Throughout this document, values are a machine-learned model's estimates of what the named functional would produce, not calculations or measurements. Some random noise has been added.

The short answer is that the estimated r2SCAN bulk-to-interface segregation energy for interstitial O sitting between the HfN film and the SiGe(110) surface (remark: an idealized interface) is about -2.2 eV.
For reference, the estimated r2SCAN best-site segregation energy for the Ni interstitial at the Ge(110) face beneath a layer of TaPd2 (remark: an idealized interface) is about -2.02 eV.
What does estimated r2SCAN give for the segregation energy (dopant energy at the best interface site minus that inside the semiconductor) of In on the Si sublattice at the Si(001) face beneath a layer of TiPt3 (relaxed from COD 1539263) (remark: an idealized interface)? -0.9 eV.
Modelling Zr6FeAl2 on Si(001) with a single W interstitial at the interface (remark: an idealized interface) with estimated r2SCAN, one finds that the segregation energy (best interface site versus semiconductor bulk, negative values favour pile-up) is about -2.20 eV.
Estimated r2SCAN puts the interface segregation energy for one Sb atom in place of a host Si atom in the interfacial region of Rh2Ge/SiGe(001) (remark: an idealized interface) at about -1.2 eV.
For the interfacial dopant segregation energy of a single Zn interstitial at the interface between Nb3Ge (A15) and Si(111) (remark: an idealized interface), estimated r2SCAN yields -2.51 eV.
Note that the estimated r2SCAN segregation energy per atom (most stable interface position minus a position inside the semiconductor) for one Ti atom in an interstitial position in the interfacial region of TiSi/Ge(110) (remark: an idealized interface) is about -2.94 eV.
What does estimated r2SCAN give for the dopant segregation energy (best interface site relative to the semiconductor interior, negative if the interface is preferred) of an interstitial Ti atom at the junction of YZn (relaxed from COD 1541248) and Si(110) (remark: an idealized interface)? -2.0 eV.
The estimated r2SCAN data give the interfacial segregation energy for substitutional Ga located at the Si(110)/Mo3Ge boundary (remark: an idealized interface) as -0.7 eV.
For one Zn atom in place of a host Si atom at the SiGe3(001) face beneath a layer of amorphous Hf0.7Ga0.3O1.85 (remark: an idealized interface; a learned potential made the glass), the interfacial segregation energy expected from estimated r2SCAN is -0.4 eV.
In this work, the minimum segregation energy (interface minus semiconductor interior, at the most favourable site) for a substitutional N atom at the amorphous TaYO4/Si(001) interface (remark: an idealized interface; a learned potential made the glass) at the estimated r2SCAN level is -0.80 eV.
Modelling an interstitial F atom placed at the Ni-on-Si(001) interface (remark: an idealized interface) with estimated r2SCAN, one finds that the solute segregation energy (energy with the dopant at its preferred interface site less that with it in the semiconductor) is -1.7 eV.
For the interfacial segregation energy (energy at the preferred interface site, taking the semiconductor interior as zero) of one S atom in an interstitial position sitting between the HfRu film and the Si(110) surface (remark: an idealized interface), estimated r2SCAN yields about -3.2 eV.
System: a single Cl interstitial at the interface of Si(001) with an overlayer of Ca (fcc) (remark: an idealized interface); functional: estimated r2SCAN; interfacial dopant segregation energy: -7.0 eV.
Based on estimated r2SCAN, the dopant segregation energy (positive if the dopant prefers the semiconductor interior to every interface site) for Be substituting for Si at the ScNiSi (relaxed from COD 1523283)/Si(111) interface (remark: an idealized interface) is estimated at about -1.5 eV.
The interface segregation energy that estimated r2SCAN assigns to Mo at an interstitial site sitting between the IrO2 film and the Si(110) surface (remark: an idealized interface) is -0.9 eV.
We consider the O_i defect at the buried interface of V3Ge-covered Si(001) (remark: an idealized interface), for which the estimated r2SCAN interfacial segregation energy is 0.67 eV.
The entry for Fe at an interstitial site at the VGe2/Si(001) interface (remark: an idealized interface) records the estimated r2SCAN dopant segregation energy as -2.69 eV.
